intermetallic YRh2 in I4/mmm, Rh_Y–Y_Rh double antisite, charge: 0 by ML-r2SCAN meta-GGA -> close anti-site pair energy 3.23 eV
Pd(111) on LiF(001) (rock salt structure) by ML-r²SCAN+rVV10 with HSE06 band edges -> E_c − E_F at the interface 6.60 eV
magnesium metasilicate in C2/c by ML-r2SCAN meta-GGA -> hole effective mass m_p* 3.7 m0
Ca3Co2Ge3 in Cmcm, Co and Ge on each other's sites, charge: 0 by ML-r2SCAN meta-GGA -> close anti-site pair energy 1.31 eV